Surrogate-model predictions

With surrogate HSE06, we obtain for Bi substituting C and migrating via a C vacancy in the +1 charge state in SiC (4H) a long-range migration barrier of 6.24 eV.

With estimated HSE06, we obtain for C(i), q = +2 in HfO2 (monoclinic) a hopping barrier for long-range diffusion of 1.43 eV.